Surrogate-model predictions for known or invented materials (not first-principles results).

cubic ZnS (space group F4̄3m), pair of S_Zn and Zn_S antisite defects, charge: 0
functional: ML-r²SCAN
energy to exchange two nearby atoms: 7.8 eV

SnS (space group Fm-3m), Sn and S on each other's sites, charge: 0
functional: ML-r2SCAN+rVV10
energy to exchange two nearby atoms: 2.4 eV